# Predictions of a model fitted to DFT for possibly hypothetical materials (not simulated directly)

formula; functional; remark; result
AlN/In0.0625Al0.375Ga0.5625N heterojunction grown on GaN(0001); ML-HSE06+SOC; this method failed a lab check; band offset VBM(AlN) − VBM(In0.0625Al0.375Ga0.5625N) -0.33 eV
GaSb/Zn0.3125Mg0.6875Se on GaSb(110); ML-HSE06+SOC; this method failed a lab check; band offset VBM(GaSb) − VBM(Zn0.3125Mg0.6875Se) 2.06 eV